Li3Ca7Ag2I10Cl9 [C2/c]
functional: ML-r²SCAN
r2SCAN-calculated ε$_{inf}$: 3.28

CaAs$_{2}$O$_{5}$ [Cmcm]
functional: ML-r²SCAN+U and HSE06
electronic part of the relative permittivity (ε$_{el}$): 3.21

calcium manganese oxide [R$\bar{3}$]
functional: ML-HSE06
electronic part of the relative permittivity (ε$_{el}$): 4.86

BaGeTe3 [P-1]
functional: ML-HSE06, on the structure from r²SCAN
high-frequency dielectric constant (HSE06): 8.4

Be$_{2}$MgMnO$_{4}$ [P2/m]
functional: ML-r²SCAN+U
electronic part of the relative permittivity (ε$_{el}$): 3.42

AcZnIO6 [P312]
functional: ML-r²SCAN
electronic part of the relative permittivity (ε$_{el}$): 3.58

Tl$_{3}$LaPu$_{2}$Te$_{6}$ [C2/m]
functional: ML-r²SCAN and r²SCAN+rVV10
electronic part of the relative permittivity (ε$_{el}$): 9.3

Ba2Cu(PO4)2 [P21/c]
functional: ML-HSE06
electronic part of the relative permittivity (ε$_{el}$): 2.75